Machine-learning estimates, not calculations

hexagonal VB$_{2}$(10-12) covered by rhombohedral PdCoO$_{2}$(0001); surrogate r²SCAN+rVV10; work per unit area to separate the interface into two free surfaces: 4.91 J/m²
rhombohedral RbDyS$_{2}$(10-14) covered by orthorhombic LaScO$_{3}$(111); surrogate r²SCAN+rVV10; work per unit area to separate the interface into two free surfaces: 1.1 J/m²
tetragonal LaOCl(001) covered by trigonal Sc$_{2}$C(0001); surrogate r²SCAN+rVV10 (remark: this method failed a lab check: work of separation); work per unit area to separate the interface into two free surfaces: 0.93 J/m²
Fd-3m ScNi2(110) on Fddd TiGe2(111); surrogate r²SCAN+rVV10; work per unit area to separate the interface into two free surfaces: 3.5 J/m²
trirutile ZnSb$_{2}$O$_{6}$(100) covered by cubic InSb(100); surrogate r²SCAN+rVV10; work per unit area to separate the interface into two free surfaces: 0.85 J/m²
TaN(10-10) [P-6m2] covered by Mn5Si3-type Y$_{5}$Si$_{3}$(0001); surrogate r²SCAN+rVV10; work per unit area to separate the interface into two free surfaces: 1.84 J/m²
W(110) on KCl(110); surrogate r²SCAN+rVV10 (remark: this method failed a lab check: a work of adhesion's change between two substrates); reversible work per unit area to separate the interface into two free surfaces: 0.58 J/m²
AlB2-type ThNi$_{2}$(0001) covered by tetragonal CuAl$_{2}$(110); surrogate r²SCAN+rVV10; work per unit area to separate the interface into two free surfaces: 3.97 J/m²
Cmcm FeAl6(100) on P42/nmc HfO2(101); surrogate r²SCAN+rVV10 (remark: this method failed a lab check: work of separation); work per unit area to separate the interface into two free surfaces: 1.38 J/m²
Re(0001) on B-ended TiB2(0001) (aluminium diboride structure); surrogate r²SCAN+rVV10 (remark: this method has passed no lab check, and failed one on pairs that react); reversible work per unit area to separate the interface into two free surfaces: 5.52 J/m²
hexagonal BaAgSb(10-10) covered by cubic RbBr(110); surrogate r²SCAN+rVV10; work per unit area to separate the interface into two free surfaces: 0.41 J/m²
cubic ScAl$_{3}$(100) covered by tetragonal NbP(001); surrogate r²SCAN+rVV10; work per unit area to separate the interface into two free surfaces: 3.77 J/m²
tetragonal Cu$_{2}$ZnSiTe$_{4}$(001) covered by cubic FeRh(100); surrogate r²SCAN+rVV10 (remark: this method failed a lab check: work of separation); work per unit area to separate the interface into two free surfaces: 2.33 J/m²
P-3m1 Er2O2Se(01-11) on P63mc ZnO(11-20); surrogate r²SCAN+rVV10; work per unit area to separate the interface into two free surfaces: 1.23 J/m²
hexagonal SrPd$_{5}$(10-10) covered by TiSi$_{2}$(010) [Fddd]; surrogate r²SCAN+rVV10; work per unit area to separate the interface into two free surfaces: 4.25 J/m²
P-3m1 Ti2O(0001) on Fd-3m LiGa(111); surrogate r²SCAN+rVV10; work per unit area to separate the interface into two free surfaces: 2.13 J/m²
wurtz-stannite AgCd$_{2}$GaS$_{4}$(100) covered by cubic BAs(110); surrogate r²SCAN+rVV10; work per unit area to separate the interface into two free surfaces: 0.7 J/m²
orthorhombic RuSb$_{2}$(110) covered by rhombohedral Bi$_{4}$Se$_{3}$(0001); surrogate r²SCAN+rVV10 (remark: this method failed a lab check: work of separation); work per unit area to separate the interface into two free surfaces: 0.44 J/m²
orthorhombic FeP$_{2}$(101) covered by orthorhombic YSi(111); surrogate r²SCAN+rVV10 (remark: this method failed a lab check: work of separation); work per unit area to separate the interface into two free surfaces: 2.53 J/m²
trigonal CaZn$_{2}$P$_{2}$(0001) covered by cubic AlAs(111)A; surrogate r²SCAN+rVV10; work per unit area to separate the interface into two free surfaces: 1.3 J/m²
skutterudite IrAs$_{3}$(100) covered by face-centered cubic Au(100); surrogate r²SCAN+rVV10 (remark: this method failed a lab check: work of separation); work per unit area to separate the interface into two free surfaces: 1.81 J/m²
Sn(100) on NaF(110) (rock salt structure); surrogate r²SCAN+rVV10 (remark: this method failed a lab check: a work of adhesion's change between two substrates); reversible work per unit area to separate the interface into two free surfaces: 0.37 J/m²
B3 AlSb(110) covered by cubic TaC(100); surrogate r²SCAN+rVV10 (remark: this method failed a lab check: work of separation); work per unit area to separate the interface into two free surfaces: 0.93 J/m²
I4/mcm Nb5Si3(101) on Pmmn CuTe(001); surrogate r²SCAN+rVV10; work per unit area to separate the interface into two free surfaces: 1.53 J/m²
Cu3Au(111) on LaGaO3(100) (orthorhombic perovskite structure); surrogate r²SCAN+rVV10 (remark: this method failed a lab check: a work of adhesion's change between two substrates); reversible work per unit area to separate the interface into two free surfaces: 1.13 J/m²
Pm-3m TiTc(100) on I41md NbAs(101); surrogate r²SCAN+rVV10; work per unit area to separate the interface into two free surfaces: 4.5 J/m²
orthorhombic LaInO$_{3}$(001) covered by orthorhombic SrN$_{6}$(011); surrogate r²SCAN+rVV10; work per unit area to separate the interface into two free surfaces: 1.19 J/m²
cubic Y$_{2}$Ti$_{2}$O$_{7}$(110) covered by body-centered cubic K(110); surrogate r²SCAN+rVV10 (remark: this method failed a lab check: work of separation); work per unit area to separate the interface into two free surfaces: 0.86 J/m²
orthorhombic V$_{3}$B$_{4}$(001) covered by tetragonal Sn(101); surrogate r²SCAN+rVV10; work per unit area to separate the interface into two free surfaces: 3.23 J/m²
rhombohedral MoS$_{2}$(0001) covered by TiAl3-type NbGa$_{3}$(112); surrogate r²SCAN+rVV10 (remark: this method failed a lab check: work of separation); work per unit area to separate the interface into two free surfaces: 0.6 J/m²
Pm-3m YbPd(110) on P63/mmc Sc2O2S(0001); surrogate r²SCAN+rVV10 (remark: this method failed a lab check: work of separation); work per unit area to separate the interface into two free surfaces: 1.04 J/m²
cubic Rb$_{2}$S(111) covered by tetragonal MoO$_{2}$(100); surrogate r²SCAN+rVV10 (remark: this method failed a lab check: work of separation); work per unit area to separate the interface into two free surfaces: 0.5 J/m²